ML estimates for known or invented materials

[ML-r2SCAN+rVV10] amorphous zirconium-hafnium-selenium (44 at.% Zr, 15 at.% Hf and 41 at.% Se) (remark: a learned potential made the glass): Young's modulus (Y) = 89 GPa
[ML-r²SCAN] cerium tin oxide CeSn₇O₁₆ (R3m): static dielectric constant = 13.2
[ML-r²SCAN] body-centered cubic molybdenum, dilute solid solution of sulfur: solution enthalpy referenced to the pure solute element = 1.24 eV
[ML-r²SCAN] La4Ga6O15 (Ima2), (101) surface, from the bulk band edges: ionisation energy = 6.22 eV
[ML-r2SCAN+rVV10] Bi₂Te₃(0001) grown on Ca₂ZnN₂(001) (remark: this method failed a lab check): work of separation (WoS) = 0.53 J m-2
[ML-r²SCAN] HfGe₂O₆ (P3̄1m): static dielectric constant = 17.1
[ML-r²SCAN] Ta4InO8 (Pbam), (101) surface: H adsorption energy (r2SCAN) = -0.74 eV
[ML-RPBE] K₂Ag intermetallic (P6₃/mmc), (0001) face: RPBE Ead(CO) = -0.08 eV
[ML-r2SCAN+rVV10] KTmSe2 (R-3m), (01-12) surface, from the bulk band edges (remark: 4f levels left out): ionisation energy = 4.99 eV
[ML-r2SCAN+rVV10] monoclinic Ga₂O₃(100) grown on Rb₂CaH₄(001) (remark: this method failed a lab check): work of separation (WoS) = 0.59 J m-2
[ML-r2SCAN+rVV10] amorphous Ti₁₆.₅Te₈.₆Pb₇.₉Si₂.₉O₆₄ (remark: a learned potential made the glass): formation energy per atom (E_form) = -2.39 eV atom⁻¹
[ML-r²SCAN] sodium tantalum tungsten oxide Na₉Ta₃W₂O₁₈ (P2₁), (201̄) face: ionisation energy = 5.10 eV